Estimates, from a fitted model

# ML-estimated melting temperature [K]; ML-estimated compression modulus [GPa]; ML-estimated heat conductivity [W/(m K)]; ML-estimated volume per atom [Å³]; ML-estimated formation enthalpy [eV/atom]
Ba₅Mo₅O₁₈ | 1800 58 3.65 16.58 -2.68
TlAlTe2 | 1100 23.0 0.61 30.8 -0.52
Sm₂₆Ni₈Ge₉ | 1200 58 0.97 25.3 -0.61
SbSeCl | 660 25.5 1.10 26.8 -0.56
MnFeSiO₄ | 1500 132 2.58 11.18 -2.38
LaBiO₃ (Pnma) | 1700 84 1.33 16.43 -2.48
Sm₃TlI₁₀ | 880 16.4 0.333 41.0 -1.47
Ho2Ga (Pnma) | 1500 62 4.61 25.4 -0.56